Q: What does ML-r2SCAN+rVV10 give for amorphous aluminum silicon boron oxide (Si/(Al+Si+B) = 0.23, B/(Al+Si+B) = 0.18) (remark: a learned potential made the glass)?
A: The formation energy per atom is -3.0 eV atom⁻¹.

Task: estimate the ML-r2SCAN+rVV10 result for amorphous Ba3N (density 2.651 g/cm³) (remark: a learned potential made the glass).
Answer: formation energy per atom -0.3 eV atom⁻¹

Q: What does ML-r2SCAN+rVV10 give for amorphous Hf59Zr22Al12Si7 oxide (remark: a learned potential made the glass)?
A: The formation energy per atom is -3.6 eV atom⁻¹.

Task: estimate the ML-r2SCAN+rVV10 result for amorphous Ge-Ga-Sb-Se (30 at.% Ga, 17 at.% Sb and 17 at.% Se, balance Ge) (remark: a learned potential made the glass).
Answer: formation energy per atom -0.1 eV atom⁻¹

Task: estimate the ML-r2SCAN+rVV10 result for amorphous TiMgON (30.4 at.% Ti, 10.7 at.% Mg, 33.6 at.% O and 25.3 at.% N) (remark: a learned potential made the glass).
Answer: formation energy per atom -2.4 eV atom⁻¹

Q: What does ML-r2SCAN+rVV10 give for amorphous S-Ge-Te (16 at.% Ge and 16 at.% Te, balance S) (remark: a learned potential made the glass)?
A: The formation energy per atom is -0.1 eV atom⁻¹.

Task: estimate the ML-r2SCAN+rVV10 result for amorphous Te-Se-Ge (24 at.% Se and 2 at.% Ge, balance Te) (remark: a learned potential made the glass).
Answer: formation energy per atom 0.1 eV atom⁻¹

Q: What does ML-r2SCAN+rVV10 give for amorphous Zr29In8Se63 (remark: a learned potential made the glass)?
A: The formation energy per atom is -1.2 eV atom⁻¹.

Q: What does ML-r2SCAN+rVV10 give for amorphous aluminum bismuth calcium oxide (Bi/(Al+Bi+Ca) = 0.41, Ca/(Al+Bi+Ca) = 0.04) (remark: a learned potential made the glass)?
A: The formation energy per atom is -2.4 eV atom⁻¹.

Task: estimate the ML-r2SCAN+rVV10 result for amorphous titanium lutetium silicon oxide (Lu/(Ti+Lu+Si) = 0.39, Si/(Ti+Lu+Si) = 0.16) (remark: a learned potential made the glass).
Answer: formation energy per atom -3.4 eV atom⁻¹

Q: What does ML-r2SCAN+rVV10 give for amorphous Sr62Mo23Si15 oxide (remark: a learned potential made the glass)?
A: The formation energy per atom is -3.0 eV atom⁻¹.

Task: estimate the ML-r2SCAN+rVV10 result for amorphous HfLaON (31 at.% Hf, 5.5 at.% La, 50.2 at.% O and 13.3 at.% N) (remark: a learned potential made the glass).
Answer: formation energy per atom -3.3 eV atom⁻¹

Task: estimate the ML-r2SCAN+rVV10 result for amorphous magnesium silicon tin indium oxide (Si/(Mg+Si+Sn+In) = 0.29, Sn/(Mg+Si+Sn+In) = 0.18, In/(Mg+Si+Sn+In) = 0.16) (remark: a learned potential made the glass).
Answer: formation energy per atom -2.5 eV atom⁻¹

Q: What does ML-r2SCAN give for Ni-Hf-Cu glass (29 at.% Hf and 21 at.% Cu, balance Ni) (remark: a learned potential made the glass)?
A: The formation energy per atom is -0.3 eV atom⁻¹.

Q: What does ML-r2SCAN+rVV10 give for amorphous zinc hafnium indium gallium oxide (Hf/(Zn+Hf+In+Ga) = 0.21, In/(Zn+Hf+In+Ga) = 0.14, Ga/(Zn+Hf+In+Ga) = 0.04) (remark: a learned potential made the glass)?
A: The formation energy per atom is -2.2 eV atom⁻¹.

Task: estimate the ML-r2SCAN+rVV10 result for amorphous Ni-H-Si (33 at.% H and 10 at.% Si, balance Ni, density 1.526 g/cm³) (remark: a learned potential made the glass).
Answer: formation energy per atom 0.0 eV atom⁻¹

Task: estimate the ML-r2SCAN result for Co-B-Mo-Nb glass (30 at.% B, 13 at.% Mo and 5 at.% Nb, balance Co) (remark: a learned potential made the glass).
Answer: formation energy per atom 0.0 eV atom⁻¹

Q: What does ML-r2SCAN+rVV10 give for amorphous Ta-Sb-Se (21 at.% Sb and 4 at.% Se, balance Ta) (remark: a learned potential made the glass)?
A: The formation energy per atom is 0.0 eV atom⁻¹.

Q: What does ML-r2SCAN give for Zr-Hf-P glass (25 at.% Hf and 18 at.% P, balance Zr) (remark: a learned potential made the glass)?
A: The formation energy per atom is -0.5 eV atom⁻¹.

Task: estimate the ML-r2SCAN+rVV10 result for amorphous Hf74W26 oxide (remark: a learned potential made the glass).
Answer: formation energy per atom -3.2 eV atom⁻¹

Q: What does ML-r2SCAN give for Co-Ta-Zr-Fe glass (21 at.% Ta, 16 at.% Zr and 9 at.% Fe, balance Co) (remark: a learned potential made the glass)?
A: The formation energy per atom is 0.0 eV atom⁻¹.

Task: estimate the ML-r2SCAN+rVV10 result for amorphous In-Te-Se (27 at.% Te and 26 at.% Se, balance In) (remark: a learned potential made the glass).
Answer: formation energy per atom -0.4 eV atom⁻¹

Task: estimate the ML-r2SCAN+rVV10 result for amorphous Te-As-Sb (22 at.% As and 16 at.% Sb, balance Te) (remark: a learned potential made the glass).
Answer: formation energy per atom 0.1 eV atom⁻¹

Task: estimate the ML-r2SCAN+rVV10 result for amorphous IWO (In:W = 65:35) (remark: a learned potential made the glass).
Answer: formation energy per atom -2.0 eV atom⁻¹